Machine-learning estimates, not calculations

## Fm-3m Cu(100) on P3121 GeO2(10-11)
ML-estimated r²SCAN+rVV10 results
remark: this method failed a lab check: work of separation
ideal work of separation: 1.92 J m⁻²

## tetragonal Si3Ge(112) [diamond structure (110)] with a rhombohedral MgTiO3(01-12) overlayer
ML-estimated r²SCAN+rVV10 results
ideal work of separation: 1.42 J m⁻²

## cubic KZnF3(110) with a CsCl-type ThTe(110) overlayer
ML-estimated r²SCAN+rVV10 results
remark: this method failed a lab check: work of separation
ideal work of separation: 1.29 J m⁻²

## orthorhombic PbBr2(001) with an orthorhombic FeP2(010) overlayer
ML-estimated r²SCAN+rVV10 results
ideal work of separation: 0.33 J m⁻²